Compound  Symmetry  Functional  Daylight through a 10 nm film [%]
B3Co  I4/mmm  ML-r2SCAN  26
CaGa4Au8  I4/mmm  ML-r2SCAN  25
Y8Cu9Bi2Sb8 (yttrium copper bismuth antimonide)  P4/m  ML-r2SCAN  24
intermetallic SrLa12  I4/mmm  ML-r2SCAN  22
intermetallic LaV4Fe13Ir2  I4mm  ML-r2SCAN  18
YMg2Ag3  P-3m1  ML-r2SCAN  41
YTa2Ru5B2  Cmmm  ML-r2SCAN  15
WVB4 (tungsten vanadium boride)  P6/mmm  ML-r2SCAN  26
intermetallic Mg2OsPt6  P4_2/mnm  ML-r2SCAN  16
FInSnZn  Pmmm  ML-r2SCAN  16
CuLa3Ni2Pd3Tl  Amm2  ML-r2SCAN  25
intermetallic Ca4Cu2Zn3  P-3m1  ML-r2SCAN  44
intermetallic Ca2Ni3RhGa4  P-4m2  ML-r2SCAN  30
ZrTa5Hf6  Immm  ML-r2SCAN  42
intermetallic TiMnCu4Zn2  P4/mmm  ML-r2SCAN  28
Mg6RhZr5  Cmmm  ML-r2SCAN  21
intermetallic Zr2VCu9  P4/mmm  ML-r2SCAN  24
Ag2In2Ca  C2/c  ML-r2SCAN  22
intermetallic ScAg2Al  Fm-3m  ML-r2SCAN  34
intermetallic Pd6AuZn  P4/mmm  ML-r2SCAN  26
intermetallic Hf2CrFeIr10  I-42d  ML-r2SCAN  13
Mo5WC6 (molybdenum tungsten carbide)  Immm  ML-r2SCAN  20
TiTe2 (titanium ditelluride)  Fmm2  ML-r2SCAN+rVV10  42
intermetallic La3Ni4In4  Immm  ML-r2SCAN  22
intermetallic Nb3Rh2  I4/mmm  ML-r2SCAN  14
Y20Ag4Rh5Au6  Cc  ML-r2SCAN  33
intermetallic YZr5  Amm2  ML-r2SCAN  16
intermetallic Ag4Au8Pb  Pmm2  ML-r2SCAN  38
Sc5In  P4/mmm  ML-r2SCAN  33
BaPtAs (barium platinum arsenide)  P-6m2  ML-r2SCAN  53
Au2Ge4La3P2  Immm  ML-r2SCAN  26
intermetallic ReIr5  Cmmm  ML-r2SCAN  8.5